ML-r2SCAN meta-GGA predicts that amorphous Ga48Sn34Si18 oxide (remark: a learned potential made the glass) has a DC dielectric constant of 11.0.
ML-r2SCAN meta-GGA predicts that a-P0.8Al0.1Zr0.1O2.35 (remark: a learned potential made the glass) has a DC dielectric constant of 5.59.
ML-r2SCAN meta-GGA gives amorphous Y42Hf35La23 oxynitride with 10% N (remark: a learned potential made the glass) a DC dielectric constant of 21.2.
ML-r2SCAN meta-GGA gives a-Si0.55Nb0.2H0.19N0.06 (density 2.240 g/cm³) (remark: a learned potential made the glass) a DC dielectric constant of 16.5.
ML-r2SCAN meta-GGA gives amorphous Al82In18 oxide (remark: a learned potential made the glass) a DC dielectric constant of 9.9.
ML-r2SCAN meta-GGA gives a-InGaSnOx (In:Ga:Sn = 61:32:7) (remark: a learned potential made the glass) a DC dielectric constant of 14.8.
ML-r2SCAN meta-GGA gives a-Ge0.41S0.25Si0.18Se0.16 (remark: a learned potential made the glass) a DC dielectric constant of 13.6.
ML-r2SCAN meta-GGA predicts that amorphous silicon aluminum oxynitride (Al/(Si+Al) = 0.25, N/(N+O) = 0.83) (remark: a learned potential made the glass) has a DC dielectric constant of 8.7.